Estimates, from a fitted model

Columns: ML-estimated Debye characteristic temperature [K]; ML-estimated thermal conductivity [W/(m K)]; ML-estimated elastic modulus [GPa]
YIrBi is 212, 4.6, 128
PtSb1.8Sn0.2 is 261, 3.1, 140
PdBr (No. 216) is 158, 13, 31.2
SrZn9Ru2 is 314, 11, 134
Mg8Pd4B is 312, 28, 88
La3Pt2B2C0.2N2.7 is 289, 10, 166
Ba3BiIO4 is 189, 1.0, 49.9
Na3Ni is 192, 56, 13.8
Ca2YIrO6 is 457, 3.2, 162
YCoN is 446, 4.8, 210
InRh2 is 277, 17, 160
RuSb0.1536Te1.7664 is 279, 2.9, 146
Ba6ZnSb15 is 190, 0.75, 49.7
ZnBi2O4 is 243, 1.6, 74
MgF1.97Br0.03 is 610, 16, 132
Cr1.91Fe0.09GeC is 489, 14, 218